# Estimates from a network trained on simulations for materials that may not exist (not first-principles results)

[ML-r²SCAN] Ti4CuOIr2 (space group P-6m2): permittivity at 633 nm (ε2) = 22.0